# Approximate values from a learned model for known or invented materials

Calculations on SrCrO(GaO3) [Pnma] with ML-r2SCAN+U (remark: without LO-TO splitting) yield a highest-frequency Γ mode without LO–TO splitting of 759 cm⁻¹.
Calculations on LaMnZnP2 [I-4m2] with ML-HSE06 hybrid DFT yield an estimated bandgap of 0.00 eV.
Calculations on La6AgGa3Se14 [P3] with ML-r2SCAN meta-GGA yield a formation energy per atom of -1.72 eV atom⁻¹.
With ML-r2SCAN meta-GGA, we obtain for Y4Sc3S [I4/mmm] an intrinsic resistivity at 300 K of 141 uOhm cm.
With ML-r2SCAN+rVV10 with HSE06 band edges, we obtain for sodium (110) deposited on magnesium titanate (10−14) a Schottky barrier height for electrons of 0.51 eV.
With ML-r2SCAN meta-GGA, we obtain for amorphous Al44Si33Y23 oxide (remark: a learned potential made the glass) an energy of formation (E_form) of -3.22 eV atom⁻¹.
Calculations on interstitial H in ScSbSe3 [R3m] with an ML model of the study of a defect (r2SCAN+rVV10, against HSE06's band edges) (remark: further charges may be stable) yield a formation energy of the defect with the Fermi level at mid-gap, under growth conditions that favour it of 1.53 eV.
With ML-r2SCAN meta-GGA, we obtain for Ti2PtC3 [P-3m1] a bulk modulus B of 271 GPa.
Calculations on cadmium (0001) deposited on yttrium oxyfluoride (0001) with ML-r2SCAN+rVV10 with HSE06 band edges yield a Schottky barrier height for electrons of 2.70 eV.
Calculations on Na5PaS5 [C2/m] with ML-r2SCAN and r2SCAN+rVV10 yield a static ε_r of 9.7.
With ML-r2SCAN meta-GGA, we obtain for KMnUSe3 [Pnnm] a m_e* of 2.9 m0.
With an ML model of the study of adsorption in HSE06 (starting from r2SCAN's structures), we obtain for Ge2VAs2 (11-20) [R-3m] a nitrogen adsorption energy calculated with the HSE06 hybrid functional of 0.09 eV.